{"formula": "Tl3TaTe4", "sg": "P-43m", "case": "neutral Tl vacancy, Tl-rich", "xc": "ML-r2SCAN", "energy of formation [eV]": 1.21}